ML estimates (not calculations):

Al10Cr3Fe14Ag [Cmcm] | ML-r2SCAN | wavelength at the reflectance minimum: 469 nm